## Li3Ni2O6Sb [Fddd]
ML-r2SCAN+U results
shear elastic modulus: 76 GPa

## amorphous Ge28Sb26In12S34
ML-r2SCAN results
remark: a learned potential made the glass
static relative permittivity ε_r: 28.4

## Cu2Ga2SSe3 [C2], substitutional Mn impurity at the Ga site (Mn_Ga)
ML-HSE06 results
remark: further charges may be stable
acceptor level (−1/0) above E_v: 0.14 eV

## InAlAs (In fraction 0.5)/In0.625Al0.375As0.3125P0.6875 interface on a (001) InP substrate
ML-HSE06 + SOC results
remark: this method failed a lab check
valence band lineup (In0.5Al0.5As measured from In0.625Al0.375As0.3125P0.6875): 0.14 eV

## Pr2BeO4 [P21/c]
ML-r2SCAN results
remark: without LO-TO splitting
top zone-centre optical mode: 834 cm⁻¹

## kesterite Ag2S4SiZn
ML-r2SCAN+rVV10 results
remark: without LO-TO splitting
top zone-centre optical mode: 495 cm⁻¹

## amorphous Ge19As36Te27Se18
ML-HSE06 results
remark: a learned potential made the glass
predicted band gap (tail states excluded): 1.58 eV

## Y17FeZr6O36 [P1]
ML-r2SCAN results
electron effective mass: 10.8 m0

## BaCaCo2F8 [P-1]
ML-r2SCAN+U results
effective hole mass: 28.1 m0

## Cs2LiNbS4 [C222]
ML-r2SCAN results
ε_∞ (r2SCAN): 3.62

## CaCoIn5 [P4/mmm]
ML-r2SCAN results
remark: without LO-TO splitting
top zone-centre optical mode: 209 cm⁻¹

## NbVCSe2 [P3m1], (0001) surface
ML-r2SCAN results
electron work function: 5.20 eV

## olivine GeLiO4Sc
ML-r2SCAN+U and HSE06 results
ε_inf: 3.27

## Ca2NbO6Sc [P2_1/c]
ML-r2SCANh results
remark: without LO-TO splitting
top zone-centre optical mode: 809 cm⁻¹

## HgZnSe (Hg fraction 0.3125)/In0.3125Al0.5Ga0.1875P interface on a (001) InAs substrate
ML-HSE06 + SOC results
remark: this method failed a lab check
valence band lineup (Hg0.3125Zn0.6875Se measured from In0.3125Al0.5Ga0.1875P): -0.12 eV

## Ce2YHo3V5 [I4/mmm]
ML-r2SCAN results
remark: 4f levels left out
predicted bandgap: 0.00 eV